A fitted model's guesses for known or invented materials (not simulated directly)

Within ML-DFT-r2SCAN, crystalline Mo3Zr on zirconia, interfacial oxygen 2 nm⁻² (remark: a learned potential made the glass) is found to have an unrelaxed W_sep of 3.5 J m⁻².

a-La14.6Hf13.4Al9.3O62.7 was studied in ML-r²SCAN with HSE06's shift (remark: a learned potential made the glass; this method failed a lab check), where its estimated optical band gap (Tauc) equals 5.6 eV.

amorphous Sb77Ti12B11 oxide was studied in ML-DFT-r2SCAN (remark: a learned potential made the glass), where its static k value equals 15.

rhombohedral intermetallic AuBi3 [R-3m] was studied in ML-r²SCAN+rVV10, where its modulus of rigidity equals 17 GPa.

Within ML-DFT-r2SCAN, rhombohedral potassium beryllium tin fluoride K2Be2SnF8 [R-3m] is found to have an effective mass of holes of 7 m0.

monoclinic Ge3O8Sr2 [C2/m] was studied in ML-r²SCAN+U, where its effective mass of holes equals 4 m0.

Ge8TeSe6O [I-4] (temperature: 300) was studied in ML-r²SCAN+rVV10, where its directionally averaged lattice thermal conductivity κl at 300 K for a monoisotopic composition (Peierls–Boltzmann equation, r2SCAN) equals 2.0 W/(m·K).

Within ML-r²SCAN+rVV10, the (P_Cs + Cs_P) defect complex in tetragonal cesium barium vanadium phosphide Cs4BaV2P2 [P4/nmm] (charge: 0) is found to have an antisite pair formation energy (nearby sites) of 2.7 eV.

a-SiO2/(Sm,V)Ox/a-HfO2 (Sm:V = 50:50 in the interlayer) was studied in ML-DFT-r2SCAN (remark: a learned potential made the glass; this method failed a lab check; the HfO2 is largely crystalline), where its Vt shift equals -0.29 V.

Within ML-DFT-r2SCAN, the (001) surface of Hf2Nb19Sn12Bi2 [P1] is found to have a r²SCAN adsorption energy of S of -2.5 eV.

triclinic intermetallic Li5Ir4 [P-1] was studied in ML-r²SCAN+rVV10, where its E_form equals -0.2 eV per atom.

Within ML-DFT-r2SCAN, monoclinic intermetallic Ca18In3FeNi2 [P2_1/m] is found to have a modulus of rigidity of 14 GPa.

The (11-3) surface of KGa2GeAs [P21/c] was studied in ML-r²SCAN+rVV10, where its valence band maximum below the vacuum level equals 3.7 eV.

Bi4Nb2O11 [P-1] was studied in ML-DFT-r2SCAN, where its estimated energy band gap equals 2.9 eV.

Within ML-DFT-r2SCAN, amorphous Co60Li28Hf7Zr5 (remark: a learned potential made the glass) is found to have a density of 6.8 g cm⁻³.

monoclinic Al2Co2In3KS19Y6 [P2_1/c] (at T = 300 K) was studied in ML-DFT-r2SCAN, where its lattice thermal conductivity without isotope scattering equals 0.8 W/(m·K).

Within ML-DFT-HSE06, the orthorhombic lead silver titanium sulfide PbAg2TiS4(010) surface [I222] (from the bulk band edges) is found to have a valence band maximum below the vacuum level of 5.7 eV.

Within ML-DFT-HSE06, V2O4F [Cc] is found to have a high-frequency relative permittivity of 3.9.

Within ML-r²SCAN+U+rVV10, triclinic nickel bromate [P-1] is found to have a modulus of rigidity of 20 GPa.

R-3m NaScO2(10-14) on P6_3/mmc indium monoselenide (0001) was studied in ML-r²SCAN+rVV10 with HSE06 band edges, where its valence band offset Ev(film) − Ev(substrate) equals -0.3 eV.

Within ML-DFT-r2SCAN, the tetragonal chromium gallium cobalt nitride Cr3Ga14Co7N25(100) surface [I4mm] is found to have a work function Φ of 4.8 eV.

the rhombohedral scandium osmium oxide Sc6OsO12(01-12) surface [R-3] was studied in ML-DFT-r2SCAN, where its valence band maximum below the vacuum level equals 5.2 eV.

a-La22.1Si15.3Y2.8O43.7N16.2 was studied in ML-DFT-HSE06 (remark: a learned potential made the glass), where its estimated Eg (with band tails) equals 4.1 eV.

Within ML-r²SCAN+U, tetragonal CrO8PaSi2 [I-4m2] is found to have an electron effective mass of 6 m0.